Under ambient conditions, SiAu has an ML-estimated enthalpy of formation ΔH_f of -0.05 eV/atom.
Under ambient conditions, Pnma SrLa2O4 has an ML-estimated enthalpy of formation ΔH_f of -3.48 eV/atom.
Under ambient conditions, NaAuC has an ML-estimated enthalpy of formation ΔH_f of 0.15 eV/atom.
Under ambient conditions, KCu3Br7 has an ML-estimated enthalpy of formation ΔH_f of -0.92 eV/atom.
Under ambient conditions, AlSiMo has an ML-estimated enthalpy of formation ΔH_f of -0.50 eV/atom.
Under ambient conditions, Nd4P3 has an ML-estimated enthalpy of formation ΔH_f of -1.49 eV/atom.
Under ambient conditions, AlF26K2Na3Yb6 has an ML-estimated enthalpy of formation ΔH_f of -3.91 eV/atom.
Under ambient conditions, LaH3(ZrO2)3 has an ML-estimated enthalpy of formation ΔH_f of -2.78 eV/atom.